{"formula": "Ru(0001) coating on orthorhombic perovskite-structured NaTaO3(010)", "xc": "ML-r²SCAN+rVV10", "remark": "this method failed a lab check", "work of separation W_sep [J m⁻²]": 0.74}